Surrogate-model predictions for materials that may not exist (not calculations).

We ran ML-HSE06 on the (210) surface of ZnSc2O4 in P4122 (from the bulk band edges) and found that its VBM depth below vacuum is 6.75 eV. When interstitial Ag in SrAgAs in P63/mmc is calculated with ML-DD-RSH-CAM (remark: further charges may be stable), the (+1/0) charge transition level above the VBM is 0.42 eV.